In place of calculations or measurements, all entries below give a machine-learned model's estimate of what the named method would yield. Some random noise has been added.

Here the sequential binding energy (energy with which the preformed neutral cluster holds one further neutral interstitial) for the complex formed when an interstitial H atom joins a vacancy with four N on neighbouring lattice sites in Si (Fd-3m) is given by ML-estimated HSE06 as about 1.6 eV.
In the ML-estimated HSE06 description of Sr on the C sublattice in the first coordination shell of the B_i defect in C, the binding energy (cost of moving the two defects far apart, all species neutral) is 5.5 eV.
For the dopant segregation energy of the P_Si substitutional defect in the interfacial region of ZrGe (FeB type)/Si(001) (remark: an idealized interface), ML-estimated r2SCAN yields about -1.1 eV.
For the binding energy (separated minus paired, all defects neutral) of W at an interstitial site next to one P atom in place of a host Ge atom in Ge, ML-estimated HSE06 yields about 0.5 eV.
In the ML-estimated r2SCAN description of amorphous HfSiO4 on Si(001) with an interstitial Sc atom at the interface (remark: an idealized interface; a learned potential made the glass), the best-site segregation energy (interface minus semiconductor interior) is -1.0 eV.
For reference, the ML-estimated r2SCAN+rVV10 impurity-modified work of separation for an interface holding Mn at an areal density of 3.8 nm^-2 between W(110) and WC-ended W2C(110) (ζ-Fe2N structure) (remark: this method has passed no lab check, and failed one on pairs that react) is 5.40 J/m².
When the La(111)/anti-rutile-type Ti2N(101) interface after the addition of B at a dose of 4.4e14 cm^-2 (remark: this method has passed no lab check, and failed one on pairs that react) is treated with ML-estimated r2SCAN+rVV10, the work of separation is about 2.9 J/m².
For the first-neighbour pair formed by one Ru atom in an interstitial position and the Se_Ge substitutional defect in Ge (Fd-3m) (remark: all defects neutral), we find the ML-estimated HSE06 pair binding energy to be 1.40 eV.
For the complex formed when a single Ag interstitial joins the vacancy-centred As3V cluster in Ge, the sequential binding energy (energy with which the preformed neutral cluster holds one further neutral interstitial) expected from ML-estimated HSE06 is 2.91 eV.
For the pair binding strength (energy by which the neutral pair lies below its separate neutral constituents) of a complex of a single Ge atom replacing Si and a single vanadium interstitial at nearest-neighbour separation in hafnon, HfSiO4, ML-estimated HSE06 yields 0.6 eV.
The ML-estimated HSE06 prediction for the binding energy (cost of moving the two defects far apart, all species neutral) of Sc substituting for Ge immediately neighbouring Mg occupying one Ge site in SiGe, ordered as zinc blende (the real alloy is random) is about 0.9 eV.
According to ML-estimated r2SCAN, the work of separation (relaxed, with the impurity staying on whichever surface gives the lower energy) for a layer of W(110) on a substrate of rock salt-type TaN(001) with 4.2 atoms/nm² of Zr sandwiched between them (remark: not checked against measurements) equals about 1.87 J/m2.
